Surrogate-model predictions for possibly hypothetical materials (not simulated directly).

ML-r²SCAN run on amorphous Si72La14Sc14 oxynitride with 27% N (remark: a learned potential made the glass) finished: E_form = -2.58 eV per atom
ML-r2SCAN+D3 run on a-Ga0.36Te0.36As0.28 (remark: a learned potential made the glass) finished: E_form = -0.23 eV per atom
ML-r2SCAN+D3 run on a-Se0.72Ge0.15Si0.13 (remark: a learned potential made the glass) finished: E_form = -0.23 eV per atom
ML-r²SCAN run on amorphous titanium silicon oxynitride (Si/(Ti+Si) = 0.41, N/(N+O) = 0.4) (remark: a learned potential made the glass) finished: E_form = -2.13 eV per atom
ML-r²SCAN run on amorphous Si77La19Sr4 oxynitride with 12% N (remark: a learned potential made the glass) finished: E_form = -2.84 eV per atom
ML-r²SCAN run on amorphous Si97Sc3 oxynitride with 25% N (remark: a learned potential made the glass) finished: E_form = -2.37 eV per atom
ML-r2SCAN+D3 run on amorphous Cr29Si38Te33 (remark: a learned potential made the glass) finished: E_form = -0.45 eV per atom
ML-r²SCAN run on amorphous Sb50Al40Y10 oxynitride with 20% N (remark: a learned potential made the glass) finished: E_form = -2.08 eV per atom
ML-r²SCAN run on a-La0.83Ta0.17O1.67 (remark: a learned potential made the glass) finished: E_form = -3.35 eV per atom
ML-r²SCAN run on amorphous Mg67As20Sc13 oxide (remark: a learned potential made the glass) finished: E_form = -2.77 eV per atom
ML-r2SCAN+D3 run on a-Se0.43Te0.35Ge0.22 (remark: a learned potential made the glass) finished: E_form = -0.06 eV per atom
ML-r2SCAN+D3 run on a-S0.46Se0.35As0.19 (remark: a learned potential made the glass) finished: E_form = 0.04 eV per atom
ML-r²SCAN run on a-Al0.5Si0.27Sc0.23O1.64 (remark: a learned potential made the glass) finished: E_form = -3.19 eV per atom
ML-r²SCAN run on amorphous Si59Al34Sc7 oxide (remark: a learned potential made the glass) finished: E_form = -3.01 eV per atom
ML-r2SCAN+D3 run on amorphous Ge13S66Se21 (remark: a learned potential made the glass) finished: E_form = -0.04 eV per atom
ML-r2SCAN+D3 run on a-Ga0.48Si0.39Se0.13 (remark: a learned potential made the glass) finished: E_form = -0.34 eV per atom
ML-r²SCAN run on amorphous Si51Ti49 oxide (remark: a learned potential made the glass) finished: E_form = -2.94 eV per atom
ML-r²SCAN run on amorphous Si55La28Y17 oxide (remark: a learned potential made the glass) finished: E_form = -3.33 eV per atom
ML-r2SCAN+D3 run on a-Te0.84Si0.11Ga0.05 (remark: a learned potential made the glass) finished: E_form = 0.04 eV per atom
ML-r2SCAN+D3 run on a-S0.63Se0.31Si0.06 (remark: a learned potential made the glass) finished: E_form = -0.04 eV per atom
ML-r2SCAN+D3 run on a-S0.67Ge0.26Si0.07 (remark: a learned potential made the glass) finished: E_form = -0.34 eV per atom
ML-r²SCAN run on amorphous silicon magnesium oxynitride (Mg/(Si+Mg) = 0.49, N/(N+O) = 0.38) (remark: a learned potential made the glass) finished: E_form = -2.18 eV per atom
ML-r2SCAN+D3 run on a-Si0.46As0.29Te0.25 (remark: a learned potential made the glass) finished: E_form = -0.02 eV per atom
ML-r²SCAN run on amorphous lanthanum scandium silicon oxynitride (Sc/(La+Sc+Si) = 0.21, Si/(La+Sc+Si) = 0.21, N/(N+O) = 0.23) (remark: a learned potential made the glass) finished: E_form = -2.96 eV per atom
ML-r²SCAN run on a-Si0.59Y0.23Ti0.18O1.89 (remark: a learned potential made the glass) finished: E_form = -3.15 eV per atom
ML-r2SCAN+D3 run on a-S-As-Si (30 at.% As and 20 at.% Si, balance S) (remark: a learned potential made the glass) finished: E_form = -0.34 eV per atom
ML-r²SCAN run on a-Ge0.84Y0.16O1.92 (remark: a learned potential made the glass) finished: E_form = -2.31 eV per atom
ML-r²SCAN run on amorphous Y62As38 oxynitride with 13% N (remark: a learned potential made the glass) finished: E_form = -2.86 eV per atom
ML-r²SCAN run on amorphous silicon aluminum scandium oxynitride (Al/(Si+Al+Sc) = 0.19, Sc/(Si+Al+Sc) = 0.16, N/(N+O) = 0.12) (remark: a learned potential made the glass) finished: E_form = -2.80 eV per atom
ML-r2SCAN+D3 run on amorphous As62Te38 (remark: a learned potential made the glass) finished: E_form = 0.12 eV per atom
ML-r²SCAN run on amorphous S88La12 oxynitride with 37% N (remark: a learned potential made the glass) finished: E_form = -1.63 eV per atom
ML-r²SCAN run on a-Sr0.45Si0.25Al0.23Ta0.07O1.47 (remark: a learned potential made the glass) finished: E_form = -3.18 eV per atom